Estimates, from a fitted model

Columns: ML-estimated band gap [eV]; ML-estimated Debye temperature [K]; ML-estimated linear thermal expansion coefficient [10⁻⁶/K]; ML-estimated volume per atom [Å³/atom]
Ti1.85Zr0.15Y2O7: 3.64, 600, 10.4, 11.76
Li0.5Zn0.4Ge1.5Ga0.6N3: 3.40, 600, 5.8, 11.46
Ba4Ge3O0.09S8.91Cl2: 2.94, 220, 14.6, 28.0
KAg2PSe4: 2.15, 170, 18.5, 25.7
Li0.36Na0.64SbSe2: 1.17, 190, 24.6, 25.6
Hg0.25Cd0.75TeI: 1.83, 130, 21.6, 35.5
Cd3N2: 0.41, 280, 14.0, 15.48
Rb2SeI4.5Br1.5 (Fm-3m): 1.42, 110, 43.4, 39.4
Mg0.5Fe0.5Mn2O5: 1.36, 570, 6.7, 10.54
CaHBr0.3Cl0.7: 4.98, 330, 23.7, 17.86
BaDyCuS3: 2.33, 270, 13.8, 23.0
Ba6Al2SnSe11: 2.17, 190, 15.4, 30.2
Sc12SiO20: 6.04, 670, 8.0, 11.77
monoclinic InAu2Se4Br0.85Cl0.15 (C2/m): 1.25, 150, 17.0, 25.8
Cd0.68Mn0.32Te: 1.93, 160, 6.5, 32.7
AgAl0.96Ga0.04Te2: 2.17, 190, 7.2, 29.5
In1.8Cu0.2S2.9: 1.72, 250, 11.6, 22.6
Mn3Nb2O8: 2.70, 460, 8.3, 11.61
Nd6BaTiCd3Se15: 1.49, 220, 12.4, 25.8
Ho2SnS5: 1.52, 300, 12.8, 20.4
NiO0.91F0.09: 3.81, 570, 11.5, 9.41
Na2Al2Se6Ge: 2.75, 200, 15.1, 26.4
BP3Sr3: 1.62, 270, 13.4, 25.9
Cs0.75Tl0.25SbTe2: 0.53, 140, 26.1, 38.8